Within ML-r²SCAN with HSE06 band edges, GdSi2 on AlGaN2(000-1) (remark: this method failed a lab check; 4f levels left out) is found to have a ΦBn of 1.84 eV.